Calculated results with some random noise added

According to approximate r2SCAN, Hf in interstitial configuration carrying total charge +2 in Y3Al5O12 (Ia-3d) (garnet) has a migration enthalpy (in all three dimensions) of 2.54 eV.